(0001)-oriented NaSrGe surface (space group P-6m2); ML-RPBE; work function: 2.20 eV
(100)-oriented BaNi2S3 surface (space group P41212); ML-r2SCAN+rVV10; surface energy: 0.76 J/m²
(100)-oriented BaNi2V2O8 surface (space group I41cd), from the bulk band edges; ML-r2SCAN+U; ionization energy: 7.12 eV
Si2Sn2HgS7 (space group C2); ML-r2SCAN+rVV10; shear modulus: 14.0 GPa
Cd3TeS2 (space group Cc), Te interstitial; ML-r2SCAN with HSE06 band edges (remark: further charges may be stable); transition level above valence band (+1/0): 0.63 eV
Cr3Ni13 (space group Amm2); ML-HSE06; predicted band gap: 0.00 eV
I4/mcm pentatungsten trisilicide (101)/Fm-3m sodium oxide (111); ML-r2SCAN+rVV10 with HSE06 band edges (remark: this method failed a lab check); electron barrier: 0.77 eV
SrCaZnSbP (space group Cmc21); ML-HSE06; predicted band gap: 0.79 eV